{"compound": "MgNiCr4Se8", "space_group": "F-43m", "method": "ML-r2SCAN", "B_0 [GPa]": 73}
{"compound": "Ta2CuO6", "space_group": "Pbcn", "method": "ML-r2SCAN+U", "G [GPa]": 74}